Estimates, from a fitted model

# ML-estimated elastic constant c44 [GPa]
cesium magnesium fluoride: 23.4
cobalt(III) bromide: 5.6
BaHg<sub>2</sub>: 14.1
MnGe2: 46.5
SrZnSi<sub>4</sub>O<sub>10</sub>: 27.8
Ru<sub>2</sub>MnGa: 150
Ti<sub>0.95</sub>Ni<sub>1.05</sub>: 45.5
CrCO<sub>3</sub>: 68